Surrogate-model predictions

## monoclinic HfO2 (space group P21/c), F_O substitution next to Fe at a Hf site
ML-estimated HSE06 results
complex binding energy with E_F at mid-gap: 0.47 eV

## ZB InP, nearest-neighbor pair of interstitial F and N replacing a P atom
surrogate HSE06 results
reaction energy gain for N_P(0) + F_i(+1) → N_P–F_i(+1): 0.56 eV

## molybdenite (MoS2) (space group P63/mmc), first-neighbour pair formed by Si on the Mo sublattice and a single N atom replacing S
ML-estimated HSE06 results
remark: shallow levels aren't counted
E(-1/-2) − E_VBM: 0.92 eV

## 4H-SiC, Cl substituting for C and N substituting for C on neighbouring sites
ML-predicted HSE06 results
binding energy of the complex formed via Cl_C(+1) + N_C(+1) → Cl_C–N_C(+2): -0.07 eV

## zinc-blende ZnTe, W_i [+4]
estimated r2SCAN results
kinetic barrier to long-range diffusion: 1.59 eV

## bixbyite In2O3 (space group Ia-3), Li_i defect as a nearest neighbour of C substituting for In
estimated HSE06 results
remark: shallow levels aren't counted
transition level above valence band (+3/+2): 0.1 eV

## α-Al2O3, Y_int [+3]
ML-predicted r2SCAN results
migration barrier: 3.91 eV

## h-BN (space group P63/mmc), N at a site normally held by B immediately neighbouring one Se atom in place of a host N atom
ML-estimated HSE06 results
binding energy for N_B(0) + Se_N(+1) → N_B–Se_N(+1): 1.5 eV

## GaAs (space group F-43m), Ta migration by the interstitial mechanism, zinc-blende, charge +1
surrogate r2SCAN results
hopping barrier for long-range diffusion: 1.64 eV

## C (space group Fd-3m), Cr migration by the interstitial mechanism, diamond-cubic, charge +3
ML-predicted r2SCAN results
long-range migration barrier: 2.13 eV

## 2H-AlN, nearest-neighbor pair of an extra, interstitial potassium atom and sulfur on the nitrogen site
ML-HSE06 results
reaction energy gain for S_N(0) + K_i(+1) → S_N–K_i(+1): 0.18 eV

## Ge, Fe_int(+2), diamond-cubic
ML-HSE06 results
hopping barrier for long-range diffusion: 0.48 eV